These calculated values have been blurred a little, so none is exact.

Approximate HSE predicts the energy relative to the main interface site (in place of Si, in the interior of Si) for Be in place of Ge or Si at the interface of Si0.5Ge0.5 on Si(111) (1.95×10¹⁴ per cm²) (remark: the alloy is an ordered stand-in) to be about 0.59 eV.
The energy relative to the main interface site (in place of Si, in the interior of Si) obtained with approximate r²SCAN for an interfacial In_Ge or In_Si defect in the Si0.75Ge0.25/Si(110) heterostructure (1.19×10¹⁴ cm⁻²) (remark: the alloy is an ordered stand-in) is 0.13 eV.
The approximate HSE prediction for the energy relative to the main interface site (in place of Si, in the third atomic layer of Si) of an interfacial Sb_Ge or Sb_Si defect in the Si0.5Ge0.5/Si(001) heterostructure (1.69×10¹⁴ cm⁻²) (remark: the alloy is an ordered stand-in) is 0.0 eV.
Our approximate r²SCAN estimate of the energy relative to the main interface site (in place of Ge, in the interior of Ge) for substitutional Si on the Ge site at the GaAs/Ge(110) interface (1.46×10¹⁴ cm⁻²) is about 0.03 eV.
The approximate r²SCAN energy relative to the main interface site (in place of Si, in the fifth atomic layer of Si) for an interfacial B_Ge or B_Si defect in the Si0.5Ge0.5/Si(110) heterostructure (1.19×10¹⁴ cm⁻²) (remark: the alloy is an ordered stand-in) is about 0.18 eV.
For O substituting for As at the Al0.25Ga0.75As/GaAs(001) heterointerface (1.56×10¹⁴ cm⁻²), the energy relative to the main interface site (in place of As, in the eighth atomic layer of GaAs) expected from approximate r²SCAN is about 0.6 eV.
What does approximate HSE give for the energy relative to the main interface site (as an interstitial, in the interior of Si) of Br_i at the GaP/Si(001) heterointerface (1.69×10¹⁴ cm⁻²)? 0.27 eV.
Result for substitutional Sb on Ge or Si sites at the Ge/Si(001) interface (1.69×10¹⁴ cm⁻²), approximate r²SCAN level, energy relative to the main interface site (in place of Ge, in the interior of Ge): 0.1 eV.
Entry for O in place of As at the interface of In0.5Al0.5As on In0.5Ga0.5As(001) (1.44×10¹⁴ per cm²): approximate HSE energy relative to the main interface site (in place of As, in the interior of In0.5Al0.5As) = about 0.04 eV.
Property: energy relative to the main interface site (in place of Ga, in the fourth atomic layer of In0.5Ga0.5P); system: Ge substituting for Al, Ga or In at the In0.5Al0.5P/In0.5Ga0.5P(001) interface (1.55×10¹⁴ cm⁻²); approximate r²SCAN value: about 0.07 eV.
Note that the approximate r²SCAN energy relative to the main interface site (in place of As, in the second atomic layer of AlAs) for Sb substituting for As at the AlAs/GaAs(001) heterointerface (1.56×10¹⁴ cm⁻²) is 0.31 eV.
We report the approximate r²SCAN energy relative to the main interface site (as an interstitial, in the interior of GaAs) for the Al0.5Ga0.5As/GaAs(001) heterojunction with an interfacial Cu interstitial (1.56×10¹⁴ cm⁻²) as 0.24 eV.
System: substitutional Be on the Si site at the GaP/Si(001) interface (1.69×10¹⁴ cm⁻²); functional: approximate r²SCAN; energy relative to the main interface site (in place of Si, in the first atomic layer of Si): 0.0 eV.
Modelling F_i at the GaAs/Ge(001) heterointerface (1.55×10¹⁴ cm⁻²) with approximate HSE, one finds that the energy relative to the main interface site (as an interstitial, in the interior of Ge) is 0.48 eV.
